Neural-network predictions:

(110) cubic Cd7 Mg1 Se8 surface (#216), from the bulk band edges by ML-r2SCAN+rVV10 -> valence band maximum below the vacuum level 6.11 eV
(010) triclinic Br3 Fr1 Mn1 surface (#2), from the bulk band edges by ML-r2SCAN+U+rVV10 -> valence band maximum below the vacuum level 6.10 eV
(100) orthorhombic C1 N2 Si1 surface (#33), from the bulk band edges by ML-HSE -> valence band maximum below the vacuum level 7.39 eV
(101) monoclinic C1 Lu2 N6 Si4 surface (#14), from the bulk band edges by ML-r²SCAN -> valence band maximum below the vacuum level 5.12 eV
(112) tetragonal Ba1 O6 Te2 surface (#82), from the bulk band edges by ML-r²SCAN -> valence band maximum below the vacuum level 6.54 eV
(10-14) rhombohedral Co1 O3 Ti1 surface (#167), from the bulk band edges by ML-r2SCAN+U -> valence band maximum below the vacuum level 6.62 eV
Na2LiBe2F7 (P-421m), (001) surface, from the bulk band edges by ML-r²SCAN -> valence band maximum below the vacuum level 8.11 eV
(0001) rhombohedral Ag2 C2 Mg1 O6 surface (#148), from the bulk band edges by ML-HSE -> valence band maximum below the vacuum level 6.32 eV
(010) orthorhombic Ba1 Cu2 Se4 Sn1 surface (#23), from the bulk band edges by ML-r²SCAN -> valence band maximum below the vacuum level 4.87 eV
(010) orthorhombic Ca1 O4 Sc2 surface (#59), from the bulk band edges by ML-HSE -> valence band maximum below the vacuum level 5.76 eV
(001) tetragonal Cl1 Cr1 O3 Sr2 surface (#129), from the bulk band edges by ML-r²SCAN -> valence band maximum below the vacuum level 5.21 eV
(10-1) monoclinic Ge1 S4 Sr2 surface (#11), from the bulk band edges by ML-HSE -> valence band maximum below the vacuum level 5.03 eV
Al4GeO8 (P42/nnm), (110) surface, from the bulk band edges by ML-HSE -> valence band maximum below the vacuum level 8.78 eV
(112) triclinic K2 Na4 O11 Sr8 surface (#2), from the bulk band edges by ML-HSE -> valence band maximum below the vacuum level 3.72 eV
(210) olivine-type Ca2SiS4 surface, from the bulk band edges by ML-HSE -> valence band maximum below the vacuum level 6.82 eV
(010) orthorhombic C6H4Ag2N8 surface (#33), from the bulk band edges by ML-r2SCAN+rVV10 -> valence band maximum below the vacuum level 5.96 eV
(20-1) monoclinic Lu14 Mg7 Se30 W1 surface (#12), from the bulk band edges by ML-r2SCAN+rVV10 -> valence band maximum below the vacuum level 5.24 eV
KHg2RuCl8 (P-1), (010) surface, from the bulk band edges by ML-r2SCAN+rVV10 -> valence band maximum below the vacuum level 6.34 eV
(001) orthorhombic Mn2 S4 Si1 surface (#61), from the bulk band edges by ML-HSE -> valence band maximum below the vacuum level 6.54 eV
Mg(NO3)2 (Pa-3), (100) surface, from the bulk band edges by ML-HSE -> valence band maximum below the vacuum level 9.89 eV
(001) monoclinic Co1 O6 Ra1 Te1 surface (#5), from the bulk band edges by ML-HSE -> valence band maximum below the vacuum level 4.54 eV
(10-10) trigonal Se3 Te1 W2 surface (#156), from the bulk band edges by ML-HSE -> valence band maximum below the vacuum level 5.09 eV
(001) tetragonal Ca3 Mn2 O6 surface (#139), from the bulk band edges by ML-HSE -> valence band maximum below the vacuum level 4.89 eV
Ag3As3Pt3S4O2 (C2/m), (10-1) surface, from the bulk band edges by ML-HSE -> valence band maximum below the vacuum level 5.58 eV